Estimates, from a fitted model

compound | ML-estimated band gap [electron volts]
YbMo₂S₃.₉₆Ni₀.₀₄: 0.48
Cs₂Li₀.₂₅Na₀.₇₅YCl₆ (space group Fm3̄m, No. 225): 7.11
BAl₂As₃: 1.82
Nd₁₀S₁₄O (space group I4₁/acd, No. 142): 2.64
Tl₂NdAs₂S₇: 1.92
GdY₂ClO₄: 5.30
KCa2Nb2.4V0.6O10: 3.24
Ba₀.₆Sr₀.₄ZrO₃: 5.06